Approximate values from a learned model for known or invented materials (not simulated directly):

With ML-r²SCAN+rVV10, we obtain for glassy Ge30Te16S54 (at.%) (remark: a learned potential made the glass) a formation energy of -0.21 eV/atom. Calculations on glassy Al2O3–ZrO2 (42.9 mol% Al2O3, 57.1 mol% ZrO2) with ML-r²SCAN+rVV10 (remark: a learned potential made the glass) yield a formation energy of -3.41 eV/atom.